the Sn3Cd6Ba2 (20-21) surface (P-62m) was studied in ML-r²SCAN, where its vacuum work function equals 3.6 eV.

(SiO2)0.78(SrO)0.11(ZrO2)0.11 glass was studied in ML-r²SCAN with HSE06's shift (remark: a learned potential made the glass; this method failed a lab check), where its predicted Tauc gap equals 6.0 eV.

V on Al's site in CH10AlFN2O6P2 (Cmcm) was studied in ML-r²SCAN+rVV10 with HSE06 band edges (remark: further charges may be stable), where its (0/-) acceptor level above the valence band equals 5.7 eV.

Within ML-HSE, Cs2SnTe4 (P-1) is found to have a high-frequency dielectric constant of 5.9.